# Surrogate-model predictions (not calculations)

Within ML-r²SCAN+rVV10 with HSE06 band edges, the ZrGe(110)/Zn2SiO4(11-20) contact (remark: this method failed a lab check) is found to have an electron Schottky barrier of 1.23 eV.